Within ML-r²SCAN, neutral V_S in SiS2 (P41212, no. 92) (μ_S at the S-rich limit) is found to have an E_f of 2.3 eV. A neutral N vacancy in SrBN (P4/nmm) (N-rich) was studied in ML-r²SCAN, where its E_f equals 3.3 eV. Neutral V_Zr in ZrLa2O5 (C2/c, no. 15) (μ_Zr at the Zr-rich limit) was studied in ML-r²SCAN, where its E_f equals 15.2 eV. Within ML-r²SCAN, a neutral Mg vacancy in Mg5CuAu4 (P4/mmm) (Mg-rich) is found to have an E_f of 1.2 eV. Neutral V_S in Al7Tl3S12 (P-1, no. 2) (μ_S at the S-rich limit) was studied in ML-r²SCAN, where its E_f equals 3.2 eV. Within ML-r²SCAN, neutral V_Ra in RuRaO3 (R-3m, no. 166) (μ_Ra at the Ra-rich limit) is found to have an E_f of 6.0 eV. Neutral V_Ta in Ta5Si (R32, no. 155) (μ_Ta at the Ta-rich limit) was studied in ML-r²SCAN, where its E_f equals 2.5 eV. Within ML-r²SCAN, neutral V_Tl in TlSbTe2 (R-3m, no. 166) (μ_Tl at the Tl-rich limit) is found to have an E_f of 0.6 eV. Within ML-r²SCAN, neutral V_Ag in Al3Ag7 (Amm2, no. 38) (μ_Ag at the Ag-rich limit) is found to have an E_f of 0.4 eV. Within ML-r²SCAN, neutral V_Mg in Nb2Mg3O8 (Cmce, no. 64) (μ_Mg at the Mg-rich limit) is found to have an E_f of 9.9 eV. Within ML-r²SCAN, neutral V_Al in Al4P2O9 (Pbam, no. 55) (μ_Al at the Al-rich limit) is found to have an E_f of 9.7 eV. Within ML-r²SCAN, neutral V_O in Ru4Cu3HgO12 (Im-3, no. 204) (μ_O at the O-rich limit) is found to have an E_f of 3.2 eV. Neutral V_Zn in GaZnSe2 (Cmc21, no. 36) (μ_Zn at the Zn-rich limit) was studied in ML-r²SCAN, where its E_f equals 1.6 eV. Neutral V_Ga in Ga8Al2Ge2SeO22 (C2/m, no. 12) (μ_Ga at the Ga-rich limit) was studied in ML-r²SCAN, where its E_f equals 9.3 eV. Neutral V_Ge in AlGe2Te (P-3m1, no. 164) (μ_Ge at the Ge-rich limit) was studied in ML-r2SCAN+rVV10, where its E_f equals 2.2 eV. Neutral V_Cu in Cu21Co7Al33Sr (P4/mmm, no. 123) (μ_Cu at the Cu-rich limit) was studied in ML-r²SCAN, where its E_f equals 0.3 eV. A neutral Ca vacancy in Ca2CuMg2Ge3 (P63/mmc) (Ca-rich) was studied in ML-r²SCAN, where its E_f equals 3.1 eV. Within ML-r2SCAN+rVV10, neutral V_Zn in Al2ZnTe4 (P2, no. 3) (μ_Zn at the Zn-rich limit) is found to have an E_f of 2.3 eV. Within ML-r²SCAN, neutral V_Zn in ZnSe (F-43m, no. 216) (μ_Zn at the Zn-rich limit) is found to have an E_f of 3.7 eV. Within ML-r²SCAN, neutral V_O in Ti4CaBa3O12 (I4mm, no. 107) (μ_O at the O-rich limit) is found to have an E_f of 5.2 eV. Within ML-r²SCAN, neutral V_Au in AuAlSc6Tm6S8 (P4/mmm, no. 123) (μ_Au at the Au-rich limit) is found to have an E_f of 2.1 eV. Neutral v_Ti in V2TiO7 (C2/m, no. 12) (μ_Ti at the Ti-rich limit) was studied in ML-r²SCAN, where its E_f equals 14.1 eV. Within ML-r²SCAN, neutral V_Zn in SnZn3La4 (R-3m, no. 166) (μ_Zn at the Zn-rich limit) is found to have an E_f of 0.8 eV. A neutral H vacancy in Ca2NiAuH2 (P42/mnm) (H-rich) was studied in ML-r²SCAN, where its E_f equals 1.0 eV. Neutral V_O in Si5O25As6 (R-3, no. 148) (μ_O at the O-rich limit) was studied in ML-r²SCAN, where its E_f equals 2.1 eV. A neutral Ru vacancy in Ru2Al3 (P-3m1) (Ru-rich) was studied in ML-r²SCAN, where its E_f equals 1.7 eV. A neutral As vacancy in SbAs3S6 (P1) (As-rich) was studied in ML-r2SCAN+rVV10, where its E_f equals 1.3 eV. Within ML-r²SCAN, neutral V_O in Ga6Mg5O14 (Pmma, no. 51) (μ_O at the O-rich limit) is found to have an E_f of 5.1 eV. Within ML-r²SCAN, neutral V_O in HfCaP2O5 (P21/c, no. 14) (μ_O at the O-rich limit) is found to have an E_f of 5.2 eV. Neutral V_Hg in SnHgNa2Se3O (Cm, no. 8) (μ_Hg at the Hg-rich limit) was studied in ML-r2SCAN+rVV10, where its E_f equals 2.1 eV. Within ML-r2SCAN+rVV10, neutral V_Se in AlMgSbSe (R3m, no. 160) (μ_Se at the Se-rich limit) is found to have an E_f of 4.4 eV. A neutral Pt vacancy in PtPd3Be4 (P4/mmm) (Pt-rich) was studied in ML-r²SCAN, where its E_f equals 2.7 eV.